## triclinic Ta3Ir2Se10 [P-1, no. 2]
ML-r2SCAN+rVV10 results
atomization energy per atom with SOC: 4.98 eV/atom

## orthorhombic Ca2PtAu6 [Cmce, no. 64]
ML-r2SCAN results
atomization energy per atom with SOC: 4.01 eV/atom

## tetragonal Ge5Sc4Ir4 [I4/m, no. 87]
ML-r2SCAN results
atomization energy per atom with SOC: 5.47 eV/atom

## trigonal LaCoPtSn [P-3m1, no. 164]
ML-r2SCAN results
atomization energy per atom with SOC: 4.83 eV/atom

## orthorhombic MgNiP [Pmc2_1, no. 26]
ML-r2SCAN results
atomization energy per atom with SOC: 3.85 eV/atom

## hexagonal YAgIn [P6_3/mmc, no. 194]
ML-r2SCAN results
atomization energy per atom with SOC: 3.59 eV/atom

## orthorhombic Y3Mg4Pd4 [Immm, no. 71]
ML-r2SCAN results
atomization energy per atom with SOC: 3.88 eV/atom

## monoclinic ScSbS3 [P2_1/m, no. 11]
ML-r2SCAN+rVV10 results
atomization energy per atom with SOC: 4.46 eV/atom

## monoclinic Pd3GaAu [C2/m, no. 12]
ML-r2SCAN results
atomization energy per atom with SOC: 4.12 eV/atom

## rhombohedral Y4Lu5GaTe5IrO2 [R-3, no. 148]
ML-r2SCAN+rVV10 results
atomization energy per atom with SOC: 5.43 eV/atom

## triclinic LaAlCrO6 [P1, no. 1]
ML-r2SCAN results
atomization energy per atom with SOC: 5.94 eV/atom

## cubic MgVRhCu [F-43m, no. 216]
ML-r2SCAN results
atomization energy per atom with SOC: 4.09 eV/atom